Estimated by a model fitted to DFT

ML-estimated HSE run on beta-gallia, complex of a nickel interstitial defect and a fluorine-for-oxygen substitution finished: binding energy (F(O)^{+} + Ni(i)^{+} → (F(O)–Ni(i))^{2+}, isolated defects minus complex) = -0.44 eV
ML-estimated HSE run on ferroelectric orthorhombic hafnium dioxide, complex of a carbon interstitial defect and a fluorine-for-oxygen substitution finished: binding energy (Fermi level at the host's own trapped hole's level, isolated defects minus complex) = -0.75 eV